Neural-network predictions for materials that may not exist:

crystal; symmetry; functional; largest phonon DOS gap [cm^-1]
ZnGa2GeN4; I-42m; ML-DFT (r2SCAN); 107
Sr3Al2Ge2; Immm; ML-DFT (r2SCAN); 58
NaYRuH6; F-43m; ML-DFT (r2SCAN); 640
SrZr4Ge3PbO17; P3; ML-DFT (r2SCAN); 39
Na2LaWO7; Fmm2; ML-DFT (r2SCAN); 174
SrCa7Mn5Ti3O24; Cm; ML-r²SCAN+U; 67
NaHgF3; Pm-3m; ML-DFT (r2SCAN); 21
PtV2O6; C2/m; ML-r²SCAN+U; 6
Ti3Sb; P6_3/mmc; ML-DFT (r2SCAN); 0
CdInSbS; R3m; ML-r²SCAN+rVV10; 38
Cd3AcFe2O8; Amm2; ML-r²SCAN+U; 0
MgInAs; P-62m; ML-r²SCAN+rVV10; 10
NaVPdN4; Imma; ML-r²SCAN+U; 720
HoAuS2; R-3m; ML-r²SCAN+rVV10; 83
CsLi3SnP7; Cc; ML-r²SCAN+rVV10; 30
Cu2MgCr4S8; R-3m; ML-DFT (r2SCAN); 2